Estimated by a model fitted to DFT

[ML-predicted hybrid DFT (HSE06)] cubic boron nitride, Liᵢ-Cᵢ associate (remark: shallow levels aren't counted): donor level (+/0) above Ev = 3.13 eV
[surrogate hybrid DFT (HSE06)] monoclinic HfO2 (space group P21/c), Br on O's site next to interstitial Cu (remark: shallow levels aren't counted): transition level (0/2-) above Ev = 5.35 eV